Learned estimates of DFT results (not calculations):

| Crystal | Functional | Remark | Schottky barrier height for electrons [eV] |
|---|---|---|---|
| YPt2 on 3C-SiC(110) | ML-r2SCAN with HSE06 band edges | this method failed a lab check | 0.73 |
| N-terminated diamond (100) contacted by ScNi | ML-r2SCAN with HSE06 band edges | this method failed a lab check | 3.52 |
| ZnS (110) contacted by YSn3 | ML-r2SCAN with HSE06 band edges | this method failed a lab check | 1.22 |
| CoGa on AlN(10-10) | ML-r2SCAN with HSE06 band edges | this method failed a lab check | 2.63 |
| SrVO3 on GaSb(001) | ML-r2SCAN with HSE06 band edges | this method failed a lab check | 0.48 |
| RhTe2 on ZnO(000-1) | ML-r2SCAN with HSE06 band edges | this method failed a lab check | 1.72 |
| H-terminated diamond (110) contacted by LuB2 | ML-r2SCAN with HSE06 band edges | this method failed a lab check | 4.81 |
| diamond (111) contacted by VRh3 | ML-r2SCAN with HSE06 band edges | this method failed a lab check | 4.19 |
| F-terminated diamond (100) contacted by Pd2B | ML-r2SCAN with HSE06 band edges | this method failed a lab check | 1.34 |
| Cd2SeTe (001) contacted by PdH | ML-r2SCAN with HSE06 band edges | this method failed a lab check | 0.08 |
| Ca2N on F-terminated diamond(111) | ML-r2SCAN with HSE06 band edges | this method failed a lab check | 0.76 |
| GaN (000-1) contacted by Er3Si5 | ML-r2SCAN with HSE06 band edges | this method failed a lab check; 4f levels left out | -0.04 |
| SiGe (110) contacted by PdGa5 | ML-r2SCAN with HSE06 band edges | this method failed a lab check | 0.89 |
| Si (100) contacted by YIr, with interfacial Sn | ML-r2SCAN with HSE06 band edges | this method failed a lab check | 0.26 |
| diamond (111) contacted by CoSi2 | ML-r2SCAN with HSE06 band edges | this method failed a lab check | 4.51 |
| GaAs (100) contacted by W5Si3 | ML-r2SCAN with HSE06 band edges | this method failed a lab check | 0.67 |